Machine-learning estimates (not calculations).

La$_{2}$Ir$_{4}$CuGe$_{3}$ [P$\bar{4}$m2] | ML-DFT (r2SCAN) | B/G ratio: 3.19
TiMo$_{6}$Te$_{6}$ [C2/m] | ML-r2SCAN+rVV10 | free-carrier plasma energy without interband screening: 1.31 eV
PtTi$_{2}$NiIr$_{2}$Al$_{3}$ [Amm2] | ML-DFT (r2SCAN) | DOS at the Fermi level: 0.296 per eV per atom
TaNbAl$_{2}$Ir [F$\bar{4}$3m] | ML-DFT (r2SCAN) | interband part of Im ε(ω) at a photon energy of 1 eV: 19.1